Throughout this document, values are a machine-learned model's estimates of what the named functional would produce, not calculations or measurements. Some random noise has been added.

Note that the surrogate r2SCAN meta-GGA segregation energy (energy change on moving the dopant from inside the semiconductor to its most stable interface site) for a single Pd interstitial in the interfacial region of Sb (arsenic type)/SiGe(110) (remark: an idealized interface) is about -1.0 eV.
With the surrogate HSE06 hybrid DFT functional, the total binding energy (neutral cluster relative to all its separate neutral parts, positive if bound) for a single AsBe3V defect in silicon-I works out to about 6.15 eV.
The surrogate r2SCAN meta-GGA relaxed separation work (lower of the values for leaving the impurity on the film or on the substrate) for Au(111) on NaF(001) with H at a dose of 4.8e14 cm^-2 between them (remark: not checked against measurements) is 0.3 J m⁻².
The short answer is that the surrogate HSE06 hybrid DFT pair binding energy (neutral defects, positive = bound) for interstitial Ta next to interstitial Ta in CuAu-I ordered InGaAs2 (P-4m2, an ordered alloy) is 1.2 eV.
If surrogate HSE06 hybrid DFT is used for Na on Si's site next to interstitial C in diamond cubic Si (Fd-3m), the resulting pair binding energy (neutral pair from neutral constituents, isolated defects minus complex) is about 3.1 eV.
Note on the NiAl(110)/Ta-terminated Ta₂B(001) junction incorporating 3.0 Cl atoms per square nanometre (remark: not checked against measurements): relaxed separation work with surrogate r2SCAN meta-GGA is 0.92 J m⁻².
According to surrogate r2SCAN meta-GGA, the segregation energy (dopant energy at the best interface site minus that inside the semiconductor) for an interface between Ca₅Ge₃ and Si(100) containing an interstitial Pd atom (remark: an idealized interface) equals about -1.4 eV.
